## Rb2TlBr3 in Immm
ML-r2SCAN+SOC results
linear-in-k valence-band spin-splitting parameter: 0.000 eV Å